Estimates for ideal, clean interfaces

With ML-predicted r²SCAN+rVV10, we obtain for the tetragonal MnIr(112)/B2 TbZn(100) interface a work of separation of 4.15 J/m². With ML-predicted r²SCAN+rVV10, we obtain for the hexagonal Nb5N6(10-10)/orthorhombic InPO4(011) interface (remark: this method failed a lab check: work of separation) a work of separation of 2.37 J/m². With ML-predicted r²SCAN+rVV10, we obtain for the tetragonal W2B(211)/2H delafossite AgAlO2(10-10) interface (remark: this method failed a lab check: work of separation) a work of separation of 2.24 J/m². With ML-predicted r²SCAN+rVV10, we obtain for the tetragonal GeO2(110)/cubic perovskite KTaO3(110) interface a work of separation of 0.61 J/m².